# Surrogate-model predictions for real and hypothetical materials (not calculations)

Compound; Symmetry; Case; Functional; Remark; Result
amorphous B52Si48 oxynitride with 63% N; -; -; ML-r2SCAN; a learned potential made the glass; static dielectric constant 5.60
PdSn/InGaP2(110) metal-semiconductor junction; -; -; ML-r2SCAN; -; interface energy 0.76 J/m²
Cr3Zr deposited on amorphous Al2O3; -; -; ML-r2SCAN; a learned potential made the glass; unrelaxed work of separation 2.98 J/m²
Al2Ge2O7; C2/c; Ga at the Ge position; ML-r²SCAN with HSE06 band edges; further charges may be stable; transition level above valence band (0/-1) 1.73 eV
KBaZnLaO4; I-4; -; ML-r²SCANh; -; energy of formation -2.51 eV/atom
CaZn3Ga; Amm2; (120) surface; ML-r2SCAN; -; work function 3.72 eV
Ru2Sb3; P63/mmc; neutral Sb vacancy, Sb-rich; ML-r2SCAN; -; defect formation energy 2.26 eV
ScZr7; Immm; -; ML-r2SCAN; -; energy of formation 0.04 eV/atom
CoAl(110) on HfSi2(101) (C49 structure); -; -; ML-r²SCAN+rVV10; this method failed a lab check; work of separation 3.29 J/m²
Cu4MgSeTe4; I4/m; -; ML-r²SCAN+rVV10; -; energy of formation -0.21 eV/atom
β-Ga0.75Al1.25O3/β-Ga1.25Al0.75O3 heterostructure, (001) orientation, at the in-plane lattice constant of β-Ga2O3; -; -; an ML model of a dielectric-dependent hybrid + SOC; this method failed a lab check; electron barrier from the first layer into the second -0.47 eV
P4_2/mnm Ti2N(110) on top of Fm-3m DyH2(110); -; -; ML-r²SCAN+rVV10; this method failed a lab check; work of separation 2.60 J/m²